Task: estimate the ML-r²SCAN result for CrMoZn4 [F-43m].
Answer: bare plasma frequency ω$_{pl}$ 2.09 eV